We used a machine-learned model to estimate what the named method would give for every value below; these are not calculations or measurements. Some random noise has been added.

The ML-r2SCAN value of the relaxed work of separation for Rh(111) bonded to La2SiO5(100) (X1 oxyorthosilicate structure) with 1.3e15 atoms/cm² of C in between (remark: not checked against measurements) is about 0.8 J/m2.
Within the ML-HSE06 approximation, the pair binding energy (neutral charge states, negative if unbound) for a pair of adjacent defects in Ga2O3 comprising interstitial Zr and a single C atom replacing O takes the value 3.84 eV.
For reference, the ML-HSE06 pair dissociation energy (energy needed to split the neutral pair into isolated neutral defects) for a pair of adjacent defects in germanium comprising the W interstitial and P occupying one Ge site is 0.2 eV.
ML-r2SCAN dopant segregation energy for HfRh on Si(111) with an interstitial Sc atom at the interface (remark: an idealized interface): about -3.0 eV.
The ML-r2SCAN prediction for the segregation energy (best interface site versus semiconductor bulk, negative values favour pile-up) of ZrGe on Si(001) with the Sb_Si substitutional defect at the interface (remark: an idealized interface) is about -1.17 eV.
The predicted attachment energy (one extra neutral interstitial joining a neutral cluster, positive if bound) for germanium containing an interstitial Nb atom attached to a vacancy decorated with one Te on adjacent substitutional sites, using ML-HSE06, is about 2.36 eV.
ML-r2SCAN interfacial segregation energy for a single Fe interstitial located at the Si(001)/amorphous Zr0.6Tm0.4O1.54N0.17 boundary (remark: an idealized interface; a learned potential made the glass): about -2.2 eV.
